Estimated by a model fitted to DFT

crystal, space group, system, method, remark, result
2H-AlN, -, 1NN complex of Zn occupying one Al site with the Te_N substitutional defect, estimated HSE06, shallow levels aren't counted, transition level above valence band (+4/+2) 0.27 eV
β-Si3N4, -, Fe_Si substitution paired with substitutional magnesium on the silicon sublattice, surrogate HSE06, shallow levels aren't counted, ε(-1/-2) − E_V 1.59 eV
orthorhombic Si2N2O, -, C atom occupying an O site paired with a Sn_Si substitution, ML-predicted HSE06, shallow levels aren't counted, 0/-1 ionization level above the VBM 2.81 eV
ferroelectric orthorhombic HfO2, -, B substituting for Hf in the first coordination shell of substitutional La on the Hf site, ML-predicted HSE06, shallow levels aren't counted, -2/-4 level relative to the VBM 5.68 eV
ZB InP, -, nearest-neighbor pair of interstitial O and Ga at a P site, ML-estimated HSE06, shallow levels aren't counted, (+2/+1) level measured from the valence band maximum 0.11 eV
zinc-blende ZnTe, -, Br_Te-Zr_Zn complex, ML-HSE06, shallow levels aren't counted, ε(+3/+1) referenced to the valence band edge 0.76 eV
monoclinic ZrO2, -, complex of Fe at a Zr site and substitutional La on the Zr sublattice, ML-estimated HSE06, shallow levels aren't counted, E(+1/0) − E_VBM 0.7 eV
wurtzite GaN, P63mc, complex of Hf at a Ga site and substitutional Li on the Ga sublattice, ML-predicted HSE06, shallow levels aren't counted, thermodynamic charge transition level (+1/0) from the valence band 0.13 eV
3C-SiC, F-43m, "vanadium (V, which isn't a vacancy) on Si's site next to interstitial Mn", ML-predicted DFT-HSE06, shallow levels aren't counted, (+1/0) thermodynamic transition level above the valence band edge 1.55 eV
beta-Ga2O3, C2/m, Cl on O's site next to Li on Ga's site, estimated HSE06, shallow levels aren't counted, transition level above valence band (0/-1) 1.33 eV
zinc-blende GaAs, -, complex of B in place of one Ga atom and Mo at a Ga site, ML-predicted HSE06, shallow levels aren't counted, E(0/-1) − E_VBM 1.19 eV
wurtzite ZnO, P63mc, nearest-neighbor pair of a Co_i interstitial and Ca substituting for Zn, ML-estimated HSE06, shallow levels aren't counted, E(+2/+1) − E_VBM 1.28 eV
zinc-blende ZnS, -, one C atom in an interstitial position in the first coordination shell of Ge at a site normally held by Zn, ML-HSE06, shallow levels aren't counted, +1/0 charge-state transition energy above the VBM 1.34 eV
alpha-quartz SiO2, P3221, nearest-neighbour configuration of the Sn-on-Si substitution and Sn on the Si sublattice, ML-predicted HSE06, shallow levels aren't counted, E(+1/0) − E_VBM 0.06 eV
tetragonal SrTiO3, -, La atom occupying a Sr site next to N at an O site, ML-estimated HSE06, shallow levels aren't counted, ε(+5/+4) − E_V 1.38 eV
zinc-blende SiGe, -, "single Fe interstitial as a nearest neighbour of O at an interstitial site, an ordered alloy", ML-predicted HSE06, shallow levels aren't counted, transition level above valence band (+1/0) 0.52 eV
θ-Al2O3, -, Sr at a site normally held by Al adjacent to the Ag_Al substitutional defect, surrogate HSE06, shallow levels aren't counted, thermodynamic +1/0 level above the valence band 0.79 eV
diamond (C), -, Al on C's site next to interstitial F, surrogate HSE06, shallow levels aren't counted, ε(-1/-2) referenced to the valence band edge 3.2 eV
cubic Sc2O3, -, nearest-neighbor pair of a Cu_i interstitial and a missing scandium atom, ML-HSE06, shallow levels aren't counted, +2/0 ionization level above the VBM 1 eV
zinc-blende GaP, -, nearest-neighbour pair of Te on the P sublattice and Nb substituting for Ga, ML-predicted HSE06, shallow levels aren't counted, energy of the +2/+1 transition above the valence band top 0.54 eV
quartz-type GeO2, -, iodine on the oxygen site paired with selenium in place of one oxygen atom, ML-predicted HSE06, shallow levels aren't counted, ε(+2/+1) − E_V 1.23 eV
wurtzite BeO, -, Ge on Be's site next to interstitial H, surrogate HSE06, shallow levels aren't counted, (+1/-1) level measured from the valence band maximum 6.19 eV
zinc-blende CdTe, -, F occupying one Te site next to Si substituting for Cd, ML-HSE06, shallow levels aren't counted, transition level above valence band (+3/+1) 0.71 eV
InGaZnO4, P2/m, "Fe substituting for Ga paired with Sn at an In site, an ordered alloy", ML-predicted HSE06, shallow levels aren't counted, (+2/+1) level measured from the valence band maximum 0.06 eV